Surrogate-model predictions

According to ML-r2SCAN meta-GGA, chlorine hopping between interstitial positions in La$_2$O$_3$ (space group P$\bar{3}$m1) (hexagonal, charge state +1) has a migration barrier of 1.2 eV.
At the ML-estimated r2SCAN meta-GGA level, migration of the Ru$_{Ge}$–V$_{Ge}$ pair in Ge (charge state +1) shows a migration barrier of 1.34 eV.
According to ML-predicted r2SCAN meta-GGA, palladium hopping between interstitial positions in Si$_3$N$_4$ (space group P6$_3$/m) (β-phase, charge state +2) has a migration barrier of 0.39 eV.
According to surrogate HSE06 hybrid DFT, antimony hopping between interstitial positions in C (space group Fd$\bar{3}$m) (diamond-cubic, charge state -1) has a migration barrier of 5.88 eV.
According to ML-r2SCAN meta-GGA, migration of the Se$_{Te}$–V$_{Te}$ pair in CdTe (charge state -2) has a migration barrier of 1.85 eV.
According to surrogate HSE06 hybrid DFT, bromine hopping between interstitial positions in SiO$_2$ (space group P3$_2$21) (α-quartz, charge state +1) has a migration barrier of 0.44 eV.
At the ML-predicted HSE06 hybrid DFT level, tellurium hopping between interstitial positions in HfSiO$_4$ (space group I4$_1$/amd) (zircon-type, charge state +4) shows a migration barrier of 2.15 eV.
According to ML-estimated r2SCAN meta-GGA, migration of the I$_{C}$–V$_{C}$ pair in SiC (space group F$\bar{4}$3m) (3C, charge state +1) has a migration barrier of 5.95 eV.
According to ML-HSE06 hybrid DFT, Nb migration by the vacancy mechanism in Y2O3 (space group Ia-3) (bixbyite, on Y's site, paired with a vacancy of Y, charge -1) has a migration barrier of 3.28 eV.
According to ML-estimated r2SCAN meta-GGA, manganese hopping between interstitial positions in AlN (charge state +3) has a migration barrier of 2.04 eV.
According to estimated HSE06 hybrid DFT, migration of the S$_{P}$–V$_{P}$ pair in InP (charge state -2) has a migration barrier of 2.41 eV.
At the ML-predicted r2SCAN meta-GGA level, copper hopping between interstitial positions in ZnO (charge state +2) shows a migration barrier of 0.53 eV.
At the ML-estimated HSE06 hybrid DFT level, tungsten hopping between interstitial positions in GeO$_2$ (space group P3$_1$21) (α-quartz, charge state +3) shows a migration barrier of 1.53 eV.
According to ML-estimated r2SCAN meta-GGA, indium hopping between interstitial positions in HfO$_2$ (space group Pca2$_1$) (polar orthorhombic, charge state +1) has a migration barrier of 1.76 eV.
At the surrogate HSE06 hybrid DFT level, gallium hopping between interstitial positions in Si (charge state +3) shows a migration barrier of 1.05 eV.
At the ML-r2SCAN meta-GGA level, sulfur hopping between interstitial positions in Y$_3$Al$_5$O$_{12}$ (space group Ia$\bar{3}$d) (garnet, charge state +2) shows a migration barrier of 1.22 eV.